Q: What does ML-DFT-r2SCAN give for Sr$_5$Ge$_3$ in contact with ZnO(10$\bar{1}$0)?
A: The specific interface energy γ$_i$ is -1.45 J/m2.

Q: What does ML-DFT-r2SCAN give for IrO$_2$ in contact with 4H-SiC(000$\bar{1}$)?
A: The specific interface energy γ$_i$ is -3.73 J/m2.

Q: What does ML-DFT-r2SCAN give for Y$_5$Si$_3$ in contact with AlGaN$_2$(000$\bar{1}$)?
A: The specific interface energy γ$_i$ is 0.27 J/m2.

Q: What does ML-DFT-r2SCAN give for RuSb on Si(001), with segregated Mg?
A: The specific interface energy γ$_i$ is 0.00 J/m2.